ML estimates for materials that may not exist.

With ML-r2SCAN with HSE06's shift, we obtain for amorphous Hf35Zr31Ta24Lu10 oxide (remark: a learned potential made the glass; this method failed a lab check) a predicted Tauc-plot optical bandgap of 4.96 eV.